Rough figures, taken from calculations and perturbed at random

Q: What does approximate HSE06 give for C on O's site next to Nb on Hf's site in monoclinic HfO2 [P21/c] (remark: C_O–Nb_Hf(+5) may not be converged)?
A: The transition level above valence band (+5/+4) is 2.03 eV.